Approximate values from a learned model for known or invented materials (not first-principles results).

- monolayer HfSe2 on Ca2N: ML-r2SCAN+rVV10 with HSE06 band edges (remark: this method failed a lab check) Schottky barrier height for electrons 0.07 eV
- phosphorene monolayer supported on Cr(110): ML-r2SCAN+rVV10 with HSE06 band edges (remark: this method failed a lab check) Schottky barrier height for electrons 0.63 eV
- SnSe$_{2}$ monolayer supported on PtTe: ML-r2SCAN+rVV10 with HSE06 band edges (remark: this method failed a lab check) Schottky barrier height for electrons 0.17 eV
- GaSe monolayer supported on ZrSiS: ML-r2SCAN+rVV10 with HSE06 band edges (remark: this method failed a lab check) Schottky barrier height for electrons 1.49 eV
- monolayer SnSe on Au(110): ML-r2SCAN+rVV10 with HSE06 band edges (remark: this method failed a lab check) Schottky barrier height for electrons 0.79 eV
- arsenene monolayer supported on Tl(0001): ML-r2SCAN+rVV10 with HSE06 band edges (remark: this method failed a lab check) Schottky barrier height for electrons 0.49 eV
- monolayer PtS2 on Rh(100): ML-r2SCAN+rVV10 with HSE06 band edges (remark: this method failed a lab check) Schottky barrier height for electrons 1.27 eV
- PtS$_{2}$ monolayer supported on NiAl(110): ML-r2SCAN+rVV10 with HSE06 band edges (remark: this method failed a lab check) Schottky barrier height for electrons 1.22 eV
- monolayer InSe on TiTe2: ML-r2SCAN+rVV10 with HSE06 band edges (remark: this method failed a lab check) Schottky barrier height for electrons 0.92 eV
- WSi$_{2}$N$_{4}$ monolayer supported on Td-MoTe$_{2}$: ML-r2SCAN+rVV10 with HSE06 band edges (remark: this method failed a lab check) Schottky barrier height for electrons 1.68 eV
- SnS$_{2}$ monolayer supported on Rh(111): ML-r2SCAN+rVV10 with HSE06 band edges (remark: this method failed a lab check) Schottky barrier height for electrons 0.43 eV
- monolayer PdSe2 on NiAl(110): ML-r2SCAN+rVV10 with HSE06 band edges (remark: this method failed a lab check) Schottky barrier height for electrons 1.02 eV